ML-DFT-HSE06 predicts that Ti$_{15.5}$Si$_{14.1}$Y$_{3.1}$Sr$_{1.7}$O$_{65.6}$ glass (remark: a learned potential made the glass) has a predicted band gap including tail states of 4.44 eV.